{"compound": "InGaAs (In content 81.25%)/InAsP (P content 37.5%) heterojunction on a (001) InP substrate", "method": "ML-HSE06+SOC", "estimated bandgap of the second layer [eV]": 0.70}
{"compound": "AlAs/GaP heterojunction on a (001) Al0.625Ga0.375As substrate", "method": "ML-HSE06+SOC", "estimated bandgap of the second layer [eV]": 1.51}
{"compound": "InAlAs (In content 12.5%)/In0.25Al0.1875Ga0.5625As heterojunction on a (001) Al0.125Ga0.875As substrate", "method": "ML-HSE06+SOC", "estimated bandgap of the second layer [eV]": 1.27}
{"compound": "GaP/InAlN (In content 18.75%) heterojunction on a (0001) Al0.4375Ga0.5625N substrate", "method": "ML-HSE06+SOC", "estimated bandgap of the second layer [eV]": 3.31}
{"compound": "ZnCdSe (Zn content 37.5%)/InGaSb (In content 6.25%) heterojunction on a (110) In0.75Al0.25As substrate", "method": "ML-HSE06+SOC", "estimated bandgap of the second layer [eV]": 0.558}
{"compound": "GaAsP (P content 6.25%)/In0.4375Al0.1875Ga0.375As heterojunction on a (001) Al0.9375Ga0.0625As0.375P0.625 substrate", "method": "ML-HSE06+SOC", "estimated bandgap of the second layer [eV]": 1.10}
{"compound": "Zn0.625Mg0.375S0.9375Te0.0625/In0.6875Ga0.3125As0.75Sb0.25 heterojunction on a (001) GaAs substrate", "method": "ML-HSE06+SOC", "estimated bandgap of the second layer [eV]": 0.235}
{"compound": "InAs/In0.375Al0.625As0.1875Sb0.8125 heterojunction on a (001) GaSb substrate", "method": "ML-HSE06+SOC", "estimated bandgap of the second layer [eV]": 1.19}
{"compound": "In0.75Ga0.25As/Al0.1875Ga0.8125As0.5P0.5 on GaAs(110)", "method": "ML-HSE06+SOC", "estimated bandgap of the second layer [eV]": 1.83}
{"compound": "CdS0.875Te0.125/Hg0.4375Cd0.5625S0.6875Te0.3125 on ZnTe(001)", "method": "ML-HSE06+SOC", "estimated bandgap of the second layer [eV]": 0.71}
{"compound": "InGaAs (In content 43.75%)/In0.1875Al0.3125Ga0.5As heterojunction on a (110) GaAs substrate", "method": "ML-HSE06+SOC", "estimated bandgap of the second layer [eV]": 1.54}
{"compound": "AlAsSb (Sb content 43.75%)/GaAsSb (Sb content 25%) heterojunction on a (001) AlAs0.25Sb0.75 substrate", "method": "ML-HSE06+SOC", "estimated bandgap of the second layer [eV]": 0.328}
{"compound": "Ge/GaAsP (P content 37.5%) heterojunction on a (110) MgS0.875Se0.125 substrate", "method": "ML-HSE06+SOC", "estimated bandgap of the second layer [eV]": 1.40}
{"compound": "Al0.875Ga0.125P/In0.125Al0.625Ga0.25As0.125P0.875 on GaAs(110)", "method": "ML-HSE06+SOC", "estimated bandgap of the second layer [eV]": 2.03}
{"compound": "InGaP (In content 12.5%)/GaAsP (P content 87.5%) heterojunction on a (001) GaAs substrate", "method": "ML-HSE06+SOC", "estimated bandgap of the second layer [eV]": 1.57}
{"compound": "In0.5Ga0.5As0.3125P0.6875/AlAs on GaAs(110)", "method": "ML-HSE06+SOC", "estimated bandgap of the second layer [eV]": 1.95}
{"compound": "In0.5Ga0.5P/Zn0.75Mg0.25Se on GaAs(001)", "method": "ML-HSE06+SOC", "estimated bandgap of the second layer [eV]": 2.50}
{"compound": "In0.3125Al0.375Ga0.3125As0.25Sb0.75/InAlSb (In content 6.25%) heterojunction on a (001) ZnTe substrate", "method": "ML-HSE06+SOC", "estimated bandgap of the second layer [eV]": 1.33}
{"compound": "AlGaN (Al content 62.5%)/In0.125Al0.4375Ga0.4375N heterojunction on a (10−10) GaN substrate", "method": "ML-HSE06+SOC", "estimated bandgap of the second layer [eV]": 3.51}
{"compound": "InAsP (P content 75%)/In0.8125Ga0.1875As0.1875P0.8125 heterojunction on a (001) GaAs substrate", "method": "ML-HSE06+SOC", "estimated bandgap of the second layer [eV]": 1.33}
{"compound": "In0.9375Ga0.0625As/In0.5625Al0.4375As0.0625P0.9375 on GaAs(001)", "method": "ML-HSE06+SOC", "estimated bandgap of the second layer [eV]": 2.15}
{"compound": "In0.4375Ga0.5625As0.625P0.375/MgSe on InP(001)", "method": "ML-HSE06+SOC", "estimated bandgap of the second layer [eV]": 3.49}
{"compound": "SiGe (Ge content 25%)/ZnCdS (Zn content 68.75%) heterojunction on a (001) Si substrate", "method": "ML-HSE06+SOC", "estimated bandgap of the second layer [eV]": 2.47}
{"compound": "AlAs/CdMgS (Cd content 62.5%) heterojunction on a (001) Ge substrate", "method": "ML-HSE06+SOC", "estimated bandgap of the second layer [eV]": 2.75}